These calculated values have been blurred a little, so none is exact

Crystal & Symmetry & System & Theory & Remark & Result \\
\hline
monoclinic HfO2 & - & Mg_Hf substitution paired with substitutional Y on the Hf sublattice & approximate HSE06 & the host may rearrange around Mg_Hf(+1) & pair binding energy at total charge 0 1 eV \\
β-Ga2O3 & - & complex of the H_i defect and Li occupying one Ga site at nearest-neighbour separation & approximate HSE06 & - & defect-pair binding energy for Li_Ga(-1) + H_i(+1) → Li_Ga–H_i(0) 0.85 eV \\
4H-SiC & - & nearest-neighbour pair of P at a site normally held by Si and a single Mg atom replacing Si & approximate HSE06 & - & +1/0 level, VBM-referenced 0.56 eV \\
AlN & P63mc & interstitial Ga atom in charge state +1, wurtzite & approximate r2SCAN & - & diffusion barrier (within the (0 0 1) plane) 0.59 eV \\
wurtzite GaN & - & Ca_Ga-H_i complex & approximate HSE06 & - & E(+1/0) − E_VBM 0.15 eV \\
alpha-Al2O3 & R-3c & complex of C occupying one Al site and Zn on the Al sublattice at nearest-neighbour separation & approximate HSE06 & C_Al–Zn_Al(-6) has rearranged away from the named sites; the host may rearrange around C_Al–Zn_Al(-6); C_Al–Zn_Al(-6) may not be converged; the host may rearrange around C_Al(-3) & binding energy of the complex formed via C_Al(-3) + Zn_Al(-1) + 2 e⁻ → C_Al–Zn_Al(-6) 2.07 eV \\